According to ML-r2SCAN+rVV10 with HSE06 band edges, rhombohedral SmSI(0001) on monoclinic PbTi3O7(001) (remark: 4f levels left out) has a hole barrier from SmSI into PbTi3O7 of 0.25 eV.
According to ML-r2SCAN+rVV10 with HSE06 band edges, cubic silver bromide (110) on tetragonal copper indium diselenide (110) has a hole barrier from AgBr into CuInSe2 of -0.77 eV.
At the ML-r2SCAN+rVV10 with HSE06 band edges level, Fm-3m PbS(100) on Fm-3m CaTe(100) shows a hole barrier from PbS into CaTe of 0.23 eV.
At the ML-r2SCAN+rVV10 with HSE06 band edges level, chalcopyrite silver indium telluride (001) on monoclinic lanthanum vanadate (001) shows a hole barrier from AgInTe2 into LaVO4 of 3.35 eV.
At the ML-r2SCAN+rVV10 with HSE06 band edges level, tetragonal copper aluminum disulfide (110) on zinc-blende beryllium telluride (110) shows a hole barrier from CuAlS2 into BeTe of -0.85 eV.
At the ML-r2SCAN+rVV10 with HSE06 band edges level, monoclinic lithium orthotantalate (001) on tetragonal tin(IV) fluoride (001) shows a hole barrier from Li3TaO4 into SnF4 of 4.02 eV.
At the ML-r2SCAN+rVV10 with HSE06 band edges level, I-42m Cu2ZnGeSe4(101) on I-42d AgGaS2(101) shows a hole barrier from Cu2ZnGeSe4 into AgGaS2 of 0.78 eV.
According to ML-r2SCAN+rVV10 with HSE06 band edges, Fm-3m KF(100) on R-3 NiTiO3(0001) has a hole barrier from KF into NiTiO3 of -2.70 eV.
At the ML-r2SCAN+rVV10 with HSE06 band edges level, cubic cesium hexachlorostannate (100) on cubic cadmium telluride (110) shows a hole barrier from Cs2SnCl6 into CdTe of -1.90 eV.
At the ML-r2SCAN+rVV10 with HSE06 band edges level, cubic sodium chloride (100) on cubic germanium telluride (110), fit 2 shows a hole barrier from NaCl into GeTe of -3.17 eV.
At the ML-r2SCAN+rVV10 with HSE06 band edges level, P63mc BeO(0001)A on Fm-3m BaSe(100) shows a hole barrier from BeO into BaSe of -2.86 eV.
At the ML-r2SCAN+rVV10 with HSE06 band edges level, cubic gallium arsenide (111)B on trigonal calcium metaantimonate (11-20) shows a hole barrier from GaAs into CaSb2O6 of 3.58 eV.
According to ML-r2SCAN+rVV10 with HSE06 band edges, Pnma SrY2O4(001) on R-3m AgScO2(01-12) has a hole barrier from SrY2O4 into AgScO2 of -0.78 eV.
At the ML-r2SCAN+rVV10 with HSE06 band edges level, F-43m CdTe(111)B on P42/nmc ZrO2(001) shows a hole barrier from CdTe into ZrO2 of 3.68 eV.
According to ML-r2SCAN+rVV10 with HSE06 band edges, P42/mnm SnO2(110) on C2/c Ta2O5(100) has a hole barrier from SnO2 into Ta2O5 of -0.26 eV.
At the ML-r2SCAN+rVV10 with HSE06 band edges level, rhombohedral Sr3P2O8(0001) on orthorhombic lead bromide (001) shows a hole barrier from Sr3P2O8 into PbBr2 of -0.07 eV.